Ta2SCl8 (space group Immm) / ML-r2SCAN+rVV10 / predicted band gap with spin-orbit coupling: 2.22 eV
Au7Ir3 (space group No. 12) / ML-r2SCAN / predicted band gap with spin-orbit coupling: 0.00 eV
Sc7Bi2Te4 (space group No. 140) / ML-r2SCAN / predicted band gap with spin-orbit coupling: 0.00 eV
Cd3Si3Sb2P4 (space group No. 122) / ML-r2SCANh / predicted band gap with spin-orbit coupling: 1.56 eV
C18H15FP2O2 (space group No. 2) / ML-HSE06 / predicted band gap with spin-orbit coupling: 4.48 eV
VB3 (space group P63/mmc) / ML-r2SCAN / predicted band gap with spin-orbit coupling: 0.01 eV
Ga8PaNb7O32 (space group Cm) / ML-r2SCANh / predicted band gap with spin-orbit coupling: 4.59 eV
Tb2Cu(MoO4)2(TeO3)2 (space group No. 2) / ML-r2SCAN (remark: 4f levels left out) / predicted band gap with spin-orbit coupling: 1.61 eV